Calculated results with some random noise added

polar orthorhombic HfO2, first-neighbour pair formed by Mg occupying one Hf site and Ti on the Hf sublattice by approximate HSE06 (remark: the host may rearrange around Mg_Hf–Ti_Hf(+1); a lower state of Mg_Hf–Ti_Hf(+1) may be missing; the host may rearrange around Mg_Hf(+1); the host may rearrange around Ti_Hf(+2)) => Fermi-level-dependent binding energy at the host's own trapped hole's level 0.44 eV